Estimates, from a fitted model

# ML-estimated enthalpy of formation ΔH_f [eV/atom]
Rb$_{3}$FeF$_{6}$, -2.89
Ti$_{2}$FePt, -0.60
potassium hexabromoniobate(IV), -1.55
Sn4Ru3, -0.19
Cu$_{3}$Pt$_{7}$, -0.07
Mg3Ni, -0.10
Bi$_{6}$MoS$_{12}$, -0.35
GdNb$_{3}$O$_{9}$, -3.10
DySeI, -1.90
CsCSe$_{2}$, -0.44
Sr3N2 [Ia-3], -0.69
BaBr4Co, -1.59
NH4Ga(SO4)2, -1.32
SAs3, -0.09
trigonal ytterbium trihydride [P$\bar{3}$c1], -0.52
ScAgF$_{4}$, -3.20